Within ML-r²SCAN shifted to the HSE06 gap + SOC, rhombohedral Cu2Te2PbBr2 [R-3m, #166] is found to have an estimated onset above band gap of 0.238 eV.
Li2BiFeO6 [R-3] was studied in ML-r²SCAN, where its distance to the next conduction band equals 1.11 eV.